Estimates, from a fitted model

# ML-estimated band gap [eV]; ML-estimated Debye temperature [kelvin]; ML-estimated volume per atom [Å³]
Cl₃La₅P₂S₉ is 3.15 261 24.5
Cd0.96Zn0.04SiAs2 is 1.56 278 23.5
Eu0.96Mg0.04H2 is 1.78 303 14.07
CuLi₂S₈Sn₃ is 1.24 296 20.4
Cs10Hg2Te3I18Cl8 is 1.81 102 42.0
BaNiSe₂ is 0.49 237 24.4
Ag₃CeCs₂Te₄ is 1.26 138 34.0
Ag₃K₃P₂S₇ is 3.03 219 23.8
strontium selenogallate (SrGa₂Se₄) is 2.93 223 26.8
AlGe₂LiTe₆ is 0.89 174 30.6
Cl₁₄Ge₃Rb₂ is 4.77 149 30.3
Zr₀.₈₅Hf₀.₁₅S₂ is 1.74 264 22.6
Mn₆O₈Ru is 1.89 432 11.27
CaO₈SnTa₂ is 4.41 441 12.15
S₀.₁Cs₀.₉Au is 1.87 103 35.8
CuO₇Se₂ is 3.22 271 13.97
Bi2S0.9W0.1Br2O11 is 3.84 232 15.19
NaNbSe2S7 is 1.68 214 23.5
Ag₂S₃Si is 2.77 221 21.0
tetragonal Li₈N₂S (I4₁md) is 2.83 665 11.03
cubic GaAs₀.₉₂P₀.₀₈ (F4̄3m) is 1.49 349 22.4
CsNa₂Sn₀.₀₅Sb₀.₉₅ is 0.70 157 33.2
hexagonal Ga₀.₅₃Eu₀.₀₀₁N₁.₄₆₉ (P6₃mc) is 3.65 406 13.76
Cs0.85K0.15WCl6 (C2/c) is 1.53 143 28.4